# Neural-network predictions for real and hypothetical materials (not calculations)

With ML-HSE06, we obtain for antisite Ni on the Al sublattice in NiScAlO4 (P-421c) (remark: further charges may be stable) a (-/0) charge transition level above the VBM of 1.04 eV.

With ML-HSE06, we obtain for V on Bi's site in BiPO4 (P21/m) (remark: further charges may be stable) a (-/0) charge transition level above the VBM of 3.32 eV.

With ML-HSE06, we obtain for Cl on O's site in SrNb2O4 (Pbcm) (remark: further charges may be stable) a (-/0) charge transition level above the VBM of 0.90 eV.

Calculations on antisite Nb on the Zn sublattice in ZnNbO3F (P-1) with ML-r²SCAN with HSE06 band edges (remark: further charges may be stable) yield a (-/0) charge transition level above the VBM of 4.60 eV.

Calculations on a Ba monovacancy in Ba3BeS4 (P-43m) with ML-HSE06 (remark: further charges may be stable) yield a (-/0) charge transition level above the VBM of 0.92 eV.

Calculations on interstitial N in MgGeN2 (I-42d) with ML-HSE06 (remark: further charges may be stable) yield a (-/0) charge transition level above the VBM of 2.95 eV.

Calculations on substitutional Mn on the Be site in Be2TeSe (I-42d) with ML-r²SCAN with HSE06 band edges (remark: further charges may be stable) yield a (-/0) charge transition level above the VBM of 2.73 eV.

Calculations on an Ag monovacancy in AgGa3As2Te2 (P-4m2) with ML-DD-RSH-CAM (remark: further charges may be stable) yield a (-/0) charge transition level above the VBM of 0.04 eV.